# Learned estimates of DFT results for known or invented materials (not simulated directly)

[ML-r²SCAN] Na2NiRh2Se6 in C2/m, #12: electron effective mass m* = 0.80 m₀
[ML-r²SCAN+rVV10] C10H10F6N2Ti in Ibam: electron effective mass m* = 8.8 m₀
[ML-r²SCAN] BaBiVO5 in P-1: electron effective mass m* = 3.5 m₀
[ML-r²SCAN] La2CuRhO6 in R-3, #148: electron effective mass m* = 1.77 m₀
[ML-r²SCAN+rVV10] CsZnAlN2 in Cmme: electron effective mass m* = 0.45 m₀
[ML-r²SCAN+rVV10] Li2SrBr4 in C2/m: electron effective mass m* = 0.42 m₀
[ML-r²SCAN+rVV10] BiIn2AlS6 in C2/c, #15: electron effective mass m* = 0.67 m₀
[ML-r²SCAN+rVV10] C11H9CuMo4O4 in P-1, #2: electron effective mass m* = 6.5 m₀
[ML-r²SCAN+rVV10] RbSbP2S6 in P2_1, #4: electron effective mass m* = 2.58 m₀
[ML-r²SCAN+rVV10] Cs3TeO4F in P-43m: electron effective mass m* = 0.62 m₀
[ML-r²SCAN+rVV10] BiAlSe3 in Cmc2_1, #36: electron effective mass m* = 0.52 m₀
[ML-r²SCAN, without spin-orbit coupling, over all directions] Al2TeSe2 in Fddd: electron effective mass m* = 0.46 m₀
[ML-r²SCAN] KNaDyCrF10 in Pm, #6: electron effective mass m* = 13.5 m₀
[ML-r²SCAN] Ba2Sr10Np3Cu10S25 in P4/nmm, #129: electron effective mass m* = 8.0 m₀
[ML-r²SCAN] FrRb2FeF5 in P6_3/mmc, #194: electron effective mass m* = 0.55 m₀
[ML-r²SCAN] KCN7 in P21/c: electron effective mass m* = 11.4 m₀
[ML-r²SCAN+rVV10] SrAgSbTe3 in P21/m: electron effective mass m* = 0.264 m₀
[ML-r²SCAN] Mg2Al2Ti5O15 in Pnma, #62: electron effective mass m* = 3.5 m₀
[ML-r²SCAN] AsInO4 in Cmmm, #65: electron effective mass m* = 0.215 m₀
[ML-r²SCAN+rVV10] Bi2CdGeO6 in P2_1/c, #14: electron effective mass m* = 0.95 m₀
[ML-r²SCAN] YCoOSe in P4/nmm: electron effective mass m* = 2.31 m₀
[ML-r²SCAN] Rb2HfO3 in Cmcm, #63: electron effective mass m* = 0.49 m₀
[ML-r²SCAN] CsRb2TiF7 in P4/mbm, #127: electron effective mass m* = 32 m₀
[ML-r²SCAN+U] MnSb2O6Te in C2/c, #15: electron effective mass m* = 1.29 m₀